- HfRh–gallium nitride (000-1) interface: ML-r2SCAN with HSE06 band edges (remark: this method failed a lab check) Ec − EF at the interface 0.75 eV
- YGa6–SiGe(110) interface: ML-r2SCAN with HSE06 band edges (remark: this method failed a lab check) Ec − EF at the interface 0.66 eV
- ScZn12–AlGaN2(0001) interface: ML-r2SCAN with HSE06 band edges (remark: this method failed a lab check) Ec − EF at the interface 1.83 eV
- trinickel silicide–3C-SiC(001) interface: ML-r2SCAN with HSE06 band edges (remark: this method failed a lab check) Ec − EF at the interface 0.64 eV
- Nb3Rh–silicon(111) interface, with interfacial Cl: ML-r2SCAN with HSE06 band edges (remark: this method failed a lab check) Ec − EF at the interface 0.43 eV
- HfRh–aluminum phosphide (001) interface: ML-r2SCAN with HSE06 band edges (remark: this method failed a lab check) Ec − EF at the interface 0.56 eV
- NbRh3–silicon(111) interface: ML-r2SCAN with HSE06 band edges (remark: this method failed a lab check) Ec − EF at the interface 0.63 eV
- Ta5B6–6H-SiC(000-1) interface: ML-r2SCAN with HSE06 band edges (remark: this method failed a lab check) Ec − EF at the interface 0.85 eV
- NbIr–gallium nitride (000-1) interface: ML-r2SCAN with HSE06 band edges (remark: this method failed a lab check) Ec − EF at the interface 0.62 eV
- ScCo on Cd2SeTe(110): ML-r2SCAN with HSE06 band edges (remark: this method failed a lab check) Ec − EF at the interface -0.36 eV
- ScCu2Ga on 4H-SiC(000-1): ML-r2SCAN with HSE06 band edges (remark: this method failed a lab check) Ec − EF at the interface 1.16 eV
- vanadium diboride–silicon(110) interface, with interfacial Mo: ML-r2SCAN with HSE06 band edges (remark: this method failed a lab check) Ec − EF at the interface 0.49 eV
- LaIr5–cadmium selenide (000-1) interface: ML-r2SCAN with HSE06 band edges (remark: this method failed a lab check) Ec − EF at the interface -0.09 eV
- ZrZn on AlAs(110): ML-r2SCAN with HSE06 band edges (remark: this method failed a lab check) Ec − EF at the interface 0.65 eV
- Ti4P3 on AlAs(001): ML-r2SCAN with HSE06 band edges (remark: this method failed a lab check) Ec − EF at the interface 0.85 eV
- Sm on GaN(000-1): ML-r2SCAN with HSE06 band edges (remark: this method failed a lab check; 4f levels left out) Ec − EF at the interface 0.51 eV
- AuCu–gallium phosphide (110) interface: ML-r2SCAN with HSE06 band edges (remark: this method failed a lab check) Ec − EF at the interface 1.41 eV
- HfSn–SiGe(001) interface: ML-r2SCAN with HSE06 band edges (remark: this method failed a lab check) Ec − EF at the interface 0.53 eV
- Mo3Ga–gallium nitride (000-1) interface: ML-r2SCAN with HSE06 band edges (remark: this method failed a lab check) Ec − EF at the interface 1.02 eV
- TaSi2 on 4H-SiC(0001): ML-r2SCAN with HSE06 band edges (remark: this method failed a lab check) Ec − EF at the interface 1.53 eV
- ScZn–β-Ga2O3(010) interface: ML-r2SCAN with HSE06 band edges (remark: this method failed a lab check) Ec − EF at the interface 0.02 eV
- Ni3Ge–c-BN(001) interface: ML-r2SCAN with HSE06 band edges (remark: this method failed a lab check) Ec − EF at the interface 3.47 eV
- ScPt3–Cd2SeTe(001) interface: ML-r2SCAN with HSE06 band edges (remark: this method failed a lab check) Ec − EF at the interface 0.03 eV
- ZrZn on SiGe(110): ML-r2SCAN with HSE06 band edges (remark: this method failed a lab check) Ec − EF at the interface 0.53 eV